Estimated by a model fitted to DFT

compound & space group & case & theory & remark & result \\
\hline
low quartz (SiO$_2$) & - & Ga$_\text{Si}$–H$_\text{i}$ & surrogate HSE06 & - & E$_b$ (Ga$_\text{Si}^{-}$ + H$_\text{i}^{+}$ ⇌ (Ga$_\text{Si}$-H$_\text{i}$)$^{0}$, energy cost of separating the pair) 1.81 eV \\
HfZrO4 & Pc & C on O's site next to Na on Hf's site, an ordered alloy & ML-estimated HSE06 & - & E$_b$ (C$_\text{O}^{6+}$ + Na$_\text{Hf}^{-}$ ⇌ (C$_\text{O}$-Na$_\text{Hf}$)$^{5+}$, energy cost of separating the pair) 3.13 eV \\
wurtzite BeO & P63mc & Hf on Be's site next to a vacancy of Be & surrogate HSE06 & shallow levels aren't counted & (-/0) defect level above the top of the valence band 7.8 eV \\
rutile SnO$_2$ & - & diffusion of interstitial manganese, 4+ charge state & ML-r2SCAN & - & migration barrier 1 eV \\
GaP & F-43m & N migration by the vacancy mechanism, zinc-blende, on P's site, paired with a vacancy of P, charge +1 & estimated r2SCAN & - & migration barrier 2.74 eV \\
CuAu-type In$_{0.5}$Ga$_{0.5}$As & - & Fe$_\text{In}$–In$_\text{As}$, alloy with ordered site occupancy & ML-predicted HSE06 & shallow levels aren't counted & (0/+) defect level above the top of the valence band 0.26 eV \\
CaF2 & Fm-3m & Mo on Ca's site next to interstitial Li & ML-estimated HSE06 & shallow levels aren't counted & (0/+) defect level above the top of the valence band 7.49 eV \\
3C-SiC & F$\bar{4}$3m, no. 216 & carbon-site chlorine neighboring vanadium at an interstitial site & ML-estimated HSE06 & shallow levels aren't counted & (3+/4+) defect level above the top of the valence band 0.25 eV \\
beta-Si3N4 & P63/m & Sc on Si's site next to Se on N's site & ML-estimated HSE06 & - & E$_b$ (E$_F$ at the CBM, energy cost of separating the pair) -0.28 eV \\
bulk 2H-WSe$_2$ & - & diffusion of interstitial bismuth, 1+ charge state & ML-estimated HSE06 & - & migration barrier 1.56 eV \\
hafnon (HfSiO$_4$) & - & In$_\text{Si}$–Ti$_\text{Si}$ & estimated HSE06 & - & E$_b$ (In$_\text{Si}^{0}$ + Ti$_\text{Si}^{0}$ ⇌ (In$_\text{Si}$-Ti$_\text{Si}$)$^{0}$, energy cost of separating the pair) 0.16 eV \\
B4 ZnO & - & lithium at an interstitial site neighboring vanadium at an interstitial site & surrogate HSE06 & shallow levels aren't counted & (2+/3+) defect level above the top of the valence band 1.42 eV \\
quartz-type GeO$_2$ & - & N$_\text{O}$–S$_\text{O}$ & ML-predicted HSE06 & - & E$_b$ (N$_\text{O}^{0}$ + S$_\text{O}^{+}$ ⇌ (N$_\text{O}$-S$_\text{O}$)$^{+}$, energy cost of separating the pair) 1.89 eV \\
zinc-blende SiGe & F-43m & interstitial H next to interstitial Li, an ordered alloy & estimated HSE06 & - & E$_b$ (E$_F$ at the CBM, energy cost of separating the pair) 0.79 eV \\
β-Ga2O3 & C2/m & Mo on Ga's site next to interstitial Ga & ML-HSE06 & - & E$_b$ (E$_F$ at midgap, energy cost of separating the pair) -0.44 eV \\
orthorhombic NiSi & - & fluorine–vacancy pair moving on the nickel sublattice & ML-estimated r2SCAN & - & migration barrier 1.97 eV \\